Rough figures, taken from calculations and perturbed at random

hexagonal GeO₂, (V(O) + Y(Ge)) complex
functional: approximate HSE06 hybrid DFT
remark: Y_Ge can rearrange into a lower defect
pairing energy (energy released on pairing) for Y(Ge)[-] + V(O)[2+] -> (Y(Ge)-V(O))[+]: 2.77 eV

ZnGaInO₄ in P2/m, No. 10, (V(Zn) + Hf(In)) complex, alloy in an ordered configuration
functional: approximate HSE06 hybrid DFT
remark: the host may rearrange around Hf_In–v_Zn(+1)
transition level (+/-) above Ev: 0.49 eV

rhombohedral perovskite AlLaO₃, (N(O) + F(O)) complex
functional: approximate HSE06 hybrid DFT
remark: the host may rearrange around F_O–N_O(+3); the host may rearrange around N_O(+2)
pairing energy (energy released on pairing) for F(O)[+] + N(O)[2+] -> (F(O)-N(O))[3+]: 0.18 eV

beta-Si3N4 in P63/m, N vacancy
functional: approximate HSE06 hybrid DFT
transition level (3+/+) above Ev: 0.9 eV

4H-SiC in P6₃mc, No. 186, vanadium-on-Si substitution adjacent to a B-on-C substitution
functional: approximate HSE06 hybrid DFT
pairing energy (energy released on pairing) for B(C)[-] + vanadium(Si)[+] -> (B(C)-vanadium(Si))[0]: 0.98 eV

hexagonal La2O3 in P-3m1, Hf on La's site next to N on O's site
functional: approximate HSE06 hybrid DFT
remark: a level of Hf_La–N_O(-1) may be missing
double acceptor level (-/2-) above Ev: 4.93 eV

ZnTe in F4̄3m, No. 216, Be–vacancy pair moving on the Zn sublattice, zinc-blende, -2 charge state
functional: approximate r2SCAN meta-GGA
ΔEm for 3D migration: 1.01 eV

Sc2O3 in Ia-3, Hf migration by the vacancy mechanism, bixbyite, on Sc's site, paired with a vacancy of Sc, charge -2
functional: approximate r2SCAN meta-GGA
ΔEm for 3D migration: 3.1 eV

diamond cubic Si in Fd-3m, Sb on Si's site next to Zn on Si's site
functional: approximate HSE06 hybrid DFT
remark: at or just beyond a band edge in HSE06
donor level (+/0) above Ev: 0.22 eV

Ge in Fd3̄m, No. 227, Sb interstitial migration, diamond-cubic, +1 charge state
functional: approximate HSE06 hybrid DFT
ΔEm for 3D migration: 0.73 eV

quartz (SiO₂) in P3₂21, No. 154, (F(O) + F(O)) complex
functional: approximate HSE06 hybrid DFT
transition level (2+/0) above Ev: 2.91 eV

zinc-blende GaAs in F-43m, O on As's site next to Te on As's site
functional: approximate HSE06 hybrid DFT
remark: the host may rearrange around O_As–Te_As(0); the host may rearrange around O_As(-1)
pairing energy (energy released on pairing) for O(As)[-] + Te(As)[+] -> (O(As)-Te(As))[0]: 0.91 eV

ZrHfO₄ in Pc, No. 7, (Y(Zr) + Ti(Hf)) complex, alloy in an ordered configuration
functional: approximate HSE06 hybrid DFT
pairing energy (energy released on pairing) for Ti(Hf)[0] + Y(Zr)[-] -> (Ti(Hf)-Y(Zr))[-]: 0.28 eV

BAs in F4̄3m, No. 216, Zr–vacancy pair moving on the B sublattice, zinc-blende, -2 charge state
functional: approximate r2SCAN meta-GGA
ΔEm for 3D migration: 2.86 eV

TaLiO₃ in R3c, No. 161, Co interstitial migration, rhombohedral, +1 charge state, unpaired electrons: 2
functional: approximate HSE06 hybrid DFT
migration energy in the (0 0 1) plane: 1.25 eV

cubic diamond (C), Mg(C) defect
functional: approximate HSE06 hybrid DFT
acceptor level (0/-) above Ev: 2.19 eV